Approximate values from a learned model

Within ML-r2SCAN, triclinic PdCuIrMg3Y3 (#1) is found to have a bulk modulus of 73 GPa.
tetragonal SnGa2Ti4HfN3 (#115) was studied in ML-r2SCAN, where its bulk modulus equals 159 GPa.